Estimated by a model fitted to DFT

Q: What does ML-estimated HSE06 give for Nb at an In site next to a Zn vacancy in crystalline InGaZnO4, with Ga and Zn ordered in rows?
A: The fixed-charge binding energy (q = +3) is -0.5 eV.

Q: What does ML-estimated HSE06 give for the C_Al-Ca_Al complex in zinc-blende AlAs [F-43m]?
A: The binding energy of the neutral pair is 2.25 eV.

Q: What does surrogate HSE06 give for Li substituting for Al next to a Na atom at an interstitial site in α-Al2O3?
A: The neutral-state association energy is 7.92 eV.

Q: What does estimated HSE06 give for Te on O's site next to interstitial N in monoclinic HfO2?
A: The energy gain upon Te_O(+6) + N_i(+2) → Te_O–N_i(+8) is -1.69 eV.

Q: What does surrogate HSE06 give for the S_N-C_i pair in Si2N2O [Cmc21]?
A: The pair binding energy at total charge -1 is 2.94 eV.

Q: What does ML-HSE06 give for the N interstitial in the first coordination shell of Ag on the Mo sublattice in bulk 2H-MoS2?
A: The binding energy for Ag_Mo(-1) + N_i(0) → Ag_Mo–N_i(-1) is 1.18 eV.

Q: What does surrogate HSE06 give for As on C's site next to interstitial Mn in diamond?
A: The E_B (neutral) is 2.45 eV.

Q: What does ML-predicted HSE06 give for Pt in place of one Ge atom paired with a Te atom occupying a Ge site in germanium?
A: The binding energy (positive if they attract) (Pt_Ge(-1) + Te_Ge(+2) → Pt_Ge–Te_Ge(+1)) is 0.99 eV.

Q: What does surrogate HSE06 give for B at a Si site next to a Li interstitial in Si-I?
A: The binding energy in the neutral charge state is 1.48 eV.

Q: What does ML-predicted HSE06 give for a complex of sodium on the boron site and a nitrogen vacancy in bulk hexagonal BN?
A: The binding energy (attraction positive) for Na_B(-1) + v_N(+1) → Na_B–v_N(0) is 5.26 eV.

Task: estimate the ML-HSE06 result for Al substituting for Si paired with an O_i interstitial in α-quartz SiO2 [P3221].
Answer: binding energy when E_F lies at the conduction band's bottom -1.47 eV

Q: What does ML-HSE06 give for Br substituting for O paired with a Na atom occupying a Mg site in periclase (MgO)?
A: The binding energy, neutral complex from neutral partners is 6.95 eV.

Task: estimate the surrogate HSE06 result for the Be_Si-Co_i complex in 3C-SiC.
Answer: binding energy evaluated at the conduction band's bottom 1.97 eV

Q: What does surrogate HSE06 give for Te substituting for As in the first coordination shell of one Al atom in place of a host Ga atom in zinc-blende GaAs?
A: The binding energy associated with Al_Ga(0) + Te_As(+1) → Al_Ga–Te_As(+1) is -0.01 eV.

Task: estimate the ML-HSE06 result for the Si_Ga substitutional defect and the K-on-Ga substitution side by side in wurtzite GaN.
Answer: Fermi-level-dependent binding energy at mid-gap 1.21 eV

Task: estimate the ML-estimated HSE06 result for Ca at a Sn site next to Zr at a Sn site in rutile SnO2 [P42/mnm].
Answer: equilibrium binding energy at mid-gap 0.24 eV

Q: What does surrogate HSE06 give for Zr on Be's site next to a vacancy of O in wurtzite BeO [P63mc]?
A: The binding energy (positive if they attract) (Zr_Be(0) + v_O(-2) → Zr_Be–v_O(-2)) is 5.97 eV.

Q: What does ML-HSE06 give for a Co interstitial beside a Zr atom occupying a La site in hexagonal La2O3?
A: The defect-pair binding energy for Zr_La(+1) + Co_i(+1) → Zr_La–Co_i(+2) is 0.35 eV.

Q: What does surrogate HSE06 give for an extra, interstitial In atom beside substitutional Ca on the In sublattice in bixbyite In2O3?
A: The pair binding energy for a Fermi level at the conduction band's bottom is 1.99 eV.

Task: estimate the ML-estimated HSE06 result for the Ca_W-Sr_W pair in bulk 2H-WSe2.
Answer: binding energy at E_F = the conduction band's bottom -0.91 eV

Task: estimate the surrogate HSE06 result for a Zn vacancy beside an O_S substitution in zinc-blende ZnS.
Answer: binding energy of the complex formed via O_S(+1) + v_Zn(+1) → O_S–v_Zn(+2) 0.92 eV

Q: What does ML-estimated HSE06 give for a Mn_i interstitial beside substitutional Ge on the Zr sublattice in monoclinic ZrO2?
A: The neutral complex dissociation energy is 0.94 eV.

Q: What does estimated HSE06 give for the Al-on-Ti substitution in the first coordination shell of Ni on the Ti sublattice in rutile TiO2?
A: The binding energy for Al_Ti(-1) + Ni_Ti(0) → Al_Ti–Ni_Ti(-1) is 0.11 eV.

Q: What does ML-HSE06 give for a Ga_Zr substitution paired with a Na_i interstitial in Hf0.5Zr0.5O2 in hafnia's polar orthorhombic form, with Hf and Zr in alternate (001) planes?
A: The binding energy (positive if they attract) (Ga_Zr(-1) + Na_i(-1) → Ga_Zr–Na_i(-2)) is 1.02 eV.

Q: What does ML-estimated HSE06 give for a nearest-neighbor pair of substitutional lanthanum on the aluminum sublattice and gallium in place of one aluminum atom in wurtzite AlN?
A: The binding energy for Ga_Al(0) + La_Al(0) → Ga_Al–La_Al(0) is 0.02 eV.

Q: What does ML-estimated HSE06 give for Hf at a La site beside substitutional Ga on the La sublattice in rhombohedral LaAlO3?
A: The complex binding energy, Ga_La(+2) + Hf_La(+1) → Ga_La–Hf_La(+3) is 0.06 eV.

Task: estimate the ML-estimated HSE06 result for a complex of germanium on the yttrium site and substitutional tin on the yttrium sublattice in cubic Y2O3 [Ia-3].
Answer: binding energy when E_F lies at mid-gap 0.22 eV

Q: What does surrogate HSE06 give for Na at a site normally held by Cd as a nearest neighbour of N at an interstitial site in zinc-blende CdTe [F-43m]?
A: The binding energy (positive if they attract) (between neutral defects) is 1.15 eV.

Q: What does estimated HSE06 give for the nearest-neighbour configuration of Ca substituting for Si and Hf substituting for Si in β-Si3N4?
A: The binding energy of the complex formed via Ca_Si(0) + Hf_Si(0) → Ca_Si–Hf_Si(0) is 0.58 eV.

Q: What does ML-HSE06 give for the Lu_B substitutional defect with an empty B lattice site as its nearest neighbour in zinc-blende BAs?
A: The binding energy (positive if they attract) (Lu_B(0) + v_B(-2) → Lu_B–v_B(-2)) is 0.94 eV.

Task: estimate the ML-estimated HSE06 result for Hf on Zn's site next to interstitial Zn in zinc-blende ZnSe [F-43m].
Answer: complex binding energy for total charge +4 -1.35 eV

Task: estimate the ML-predicted HSE06 result for the H_i-Ni_i pair in tetragonal SrTiO3.
Answer: energy released by the reaction H_i(+1) + Ni_i(0) → H_i–Ni_i(+1) 0.1 eV